Estimated by a model fitted to DFT

- α-germanium, Ni-N pair (Ni_Ge–N_i): ML-HSE06 (remark: shallow levels aren't counted) E(0/-) - E_VBM 0.22 eV
- zinc-blende Si0.5Ge0.5, O-Sn pair (OGe–SnGe), ordered alloy: ML-HSE06 (remark: shallow levels aren't counted) E(+/0) - E_VBM 0.3 eV
- HfZrO4 [Pc], Na on Hf's site next to Ta on Hf's site, an ordered alloy: ML-estimated HSE06 (remark: shallow levels aren't counted) E(4-/6-) - E_VBM 5.51 eV
- diamond cubic silicon [Fd-3m, cubic], Al-Ga pair (AlSi–GaSi): ML-HSE06 (remark: shallow levels aren't counted) E(-/2-) - E_VBM 0.85 eV
- wurtzite BeO [P63mc], Hf on Be's site next to interstitial F: ML-HSE06 (remark: shallow levels aren't counted) E(2+/+) - E_VBM 0.56 eV
- hexagonal gallium nitride, Ca-Y pair (CaGa–YGa): ML-HSE06 (remark: shallow levels aren't counted) E(0/-) - E_VBM 0.55 eV
- zinc-blende GaSb [F-43m], Nb on Ga's site next to interstitial Ga: ML-HSE06 (remark: shallow levels aren't counted) E(3+/+) - E_VBM 0.12 eV
- low quartz (silica), C-Li pair (C_Si–Li_i): ML-estimated HSE06 (remark: shallow levels aren't counted) E(0/-) - E_VBM 5.82 eV
- monoclinic zirconium dioxide, Be-Ta pair (BeZr–TaZr): ML-HSE06 (remark: shallow levels aren't counted) E(2+/+) - E_VBM 0.62 eV
- 3C-silicon carbide, Cl-Cl pair (Cl_C–Cl_i): estimated HSE06 (remark: shallow levels aren't counted) E(2+/0) - E_VBM 1.92 eV
- 2H-WSe2 [P63/mmc], Be on W's site next to a vacancy of W: ML-HSE06 (remark: shallow levels aren't counted) E(2-/3-) - E_VBM 1.2 eV
- ZB gallium arsenide, As-Sn pair (AsGa–SnGa): ML-HSE06 (remark: shallow levels aren't counted) E(3+/2+) - E_VBM 0.16 eV
- cubic scandia [Ia-3, cubic], C-vacancy pair (CSc–VSc): ML-estimated HSE06 (remark: shallow levels aren't counted) E(2+/+) - E_VBM 0.77 eV
- alpha-aluminum oxide [R-3c, rhombohedral], Na-Cr pair (Na_Al–Cr_i): ML-predicted HSE06 (remark: shallow levels aren't counted) E(-/2-) - E_VBM 6.27 eV
- wurtzite zinc oxide [P6_3mc, hexagonal], Be-N pair (Be_Zn–N_i): ML-HSE06 (remark: shallow levels aren't counted) E(2+/+) - E_VBM 0.69 eV
- zinc-blende indium phosphide [F-43m, cubic], Cd-Si pair (CdIn–SiP): ML-estimated HSE06 (remark: shallow levels aren't counted) E(-/2-) - E_VBM 0.51 eV
- beta-silicon nitride, P-Y pair (PSi–YSi): surrogate HSE06 (remark: shallow levels aren't counted) E(+/0) - E_VBM 0.42 eV
- wurtzite aluminum nitride [P6_3mc, hexagonal], Ge-Cr pair (Ge_Al–Cr_i): estimated HSE06 (remark: shallow levels aren't counted) E(+/0) - E_VBM 4.24 eV
- hexagonal lanthana [P-3m1, trigonal], Te-O pair (Te_O–O_i): ML-HSE06 (remark: shallow levels aren't counted) E(6+/4+) - E_VBM 0.7 eV
- c-indium(III) oxide, Hf-Ni pair (Hf_In–Ni_i): surrogate HSE06 (remark: shallow levels aren't counted) E(3+/2+) - E_VBM 1.69 eV
- m-hafnia, F-Se pair (FO–SeO): ML-predicted HSE06 (remark: shallow levels aren't counted) E(7+/5+) - E_VBM 0.54 eV
- rutile titanium dioxide, vacancy-Be pair (V_O–Be_i): surrogate HSE06 (remark: shallow levels aren't counted) E(2+/+) - E_VBM 3.01 eV
- IGZO [P2/m, monoclinic], Zr-vacancy pair (ZrIn–VO), ordered alloy: ML-estimated HSE06 (remark: shallow levels aren't counted) E(3+/+) - E_VBM 2.42 eV
- HfSiO4 [I41/amd], F on O's site next to Sr on Hf's site: surrogate HSE06 (remark: shallow levels aren't counted) E(0/-) - E_VBM 0.8 eV